Crystal; Space group; Case; Theory; Remark; Ionization potential [eV]
KCdAsO4; Pnma; (100) surface, from the bulk band edges; ML-r2SCAN meta-GGA; -; 5.68
ZnPr2NiO5 (013); No. 71; from the bulk band edges; ML-r2SCAN+U; 4f levels left out; 4.65
AgCdAlTe3; Cm; (010) surface, from the bulk band edges; ML-r2SCAN+rVV10; -; 5.01
Be3AlN3 (01-12); No. 148; from the bulk band edges; ML-r2SCAN meta-GGA; -; 5.28
BaY2FeO5 (100); No. 71; from the bulk band edges; ML-r2SCAN+U; -; 2.85
CdNb2O6 (100); No. 136; from the bulk band edges; ML-r2SCAN meta-GGA; -; 7.86
CdSe; P63mc; (10-10) surface, from the bulk band edges; ML-HSE06 hybrid DFT; -; 6.36
CaO (0001); No. 194; from the bulk band edges; ML-r2SCAN+rVV10; -; 4.52
Au2S3 (112); No. 141; from the bulk band edges; ML-r2SCAN meta-GGA; -; 5.96
BaMnBr6 (1-10); No. 2; from the bulk band edges; ML-r2SCAN+U; -; 6.90
Ba2Bi2NiTe2O12 (10-11); No. 148; from the bulk band edges; ML-r2SCAN+U; -; 5.47
Mg2(BO3)Cl (111); No. 62; from the bulk band edges; ML-r2SCAN meta-GGA; -; 6.82
Ba3Lu2O5F2 (100); No. 139; from the bulk band edges; ML-r2SCAN meta-GGA; -; 3.82
ZnGeAsN (010); No. 9; from the bulk band edges; ML-HSE06 hybrid DFT; -; 5.43
Cr3In3H2O12F (1-10); No. 1; from the bulk band edges; ML-r2SCAN meta-GGA; -; 6.84
Ca2Ge3O8 (31-1); No. 12; from the bulk band edges; ML-HSE06 hybrid DFT; -; 7.96